| crystal | symmetry | method | result |
|---|---|---|---|
| CaBeAlSiAs | #156 | ML-r2SCAN | shear modulus 51 GPa |
| V3Zn3Sn2MoRu3 | #216 | ML-r2SCAN | Drude plasma energy ħΩ_p 1.79 eV |